According to ML-r2SCAN with HSE06's shift, a-Zr32Zn10Se58 (remark: a learned potential made the glass; this method failed a lab check) has an estimated optical gap E_opt from Tauc extrapolation of 2.09 eV. At the ML-r2SCAN with HSE06's shift level, a-(ZrO2)0.46(HfO2)0.43(SiO2)0.11 (remark: a learned potential made the glass; this method failed a lab check) shows an estimated optical gap E_opt from Tauc extrapolation of 5.28 eV. According to ML-r2SCAN with HSE06's shift, amorphous Si9Ge8Hf67In16 (remark: a learned potential made the glass; this method failed a lab check) has an estimated optical gap E_opt from Tauc extrapolation of 2.58 eV. According to ML-r2SCAN with HSE06's shift, a-(HfO2)0.674(Al2O3)0.163(TiO2)0.163 (remark: a learned potential made the glass; this method failed a lab check) has an estimated optical gap E_opt from Tauc extrapolation of 4.31 eV. At the ML-r2SCAN with HSE06's shift level, amorphous Si61Al26Ti13 oxide (remark: a learned potential made the glass; this method failed a lab check) shows an estimated optical gap E_opt from Tauc extrapolation of 4.57 eV. According to ML-r2SCAN with HSE06's shift, amorphous Mg27Zr27Al25Si21 oxynitride with 50% N (remark: a learned potential made the glass; this method failed a lab check) has an estimated optical gap E_opt from Tauc extrapolation of 3.72 eV. According to ML-r2SCAN with HSE06's shift, a-(HfO2)0.793(Ta2O5)0.107(La2O3)0.077(SiO2)0.024 (remark: a learned potential made the glass; this method failed a lab check) has an estimated optical gap E_opt from Tauc extrapolation of 5.11 eV. At the ML-r2SCAN with HSE06's shift level, amorphous Al81Si13B6 oxynitride with 44% N (remark: a learned potential made the glass; this method failed a lab check) shows an estimated optical gap E_opt from Tauc extrapolation of 4.66 eV. At the ML-r2SCAN with HSE06's shift level, amorphous Al47Sb44Mg5In4 oxide (remark: a learned potential made the glass; this method failed a lab check) shows an estimated optical gap E_opt from Tauc extrapolation of 3.45 eV. According to ML-r2SCAN with HSE06's shift, amorphous Bi51Fe49 oxide (remark: a learned potential made the glass; this method failed a lab check) has an estimated optical gap E_opt from Tauc extrapolation of 3.38 eV. At the ML-r2SCAN with HSE06's shift level, a-(Nb2O5)0.63(Al2O3)0.37 (remark: a learned potential made the glass; this method failed a lab check) shows an estimated optical gap E_opt from Tauc extrapolation of 4.31 eV. At the ML-r2SCAN with HSE06's shift level, a-(Y2O3)0.58(La2O3)0.42 (remark: a learned potential made the glass; this method failed a lab check) shows an estimated optical gap E_opt from Tauc extrapolation of 5.08 eV. According to ML-r2SCAN with HSE06's shift, a-(Al2O3)0.316(HfO2)0.539(SiO2)0.145 (remark: a learned potential made the glass; this method failed a lab check) has an estimated optical gap E_opt from Tauc extrapolation of 5.86 eV. At the ML-r2SCAN with HSE06's shift level, amorphous Ta68Si27Al5 oxide (remark: a learned potential made the glass; this method failed a lab check) shows an estimated optical gap E_opt from Tauc extrapolation of 4.88 eV. According to ML-r2SCAN with HSE06's shift, a-(HfO2)0.785(GeO2)0.168(Y2O3)0.047 (remark: a learned potential made the glass; this method failed a lab check) has an estimated optical gap E_opt from Tauc extrapolation of 5.35 eV. According to ML-r2SCAN with HSE06's shift, amorphous Ge27Te36Se37 (remark: a learned potential made the glass; this method failed a lab check) has an estimated optical gap E_opt from Tauc extrapolation of 0.94 eV.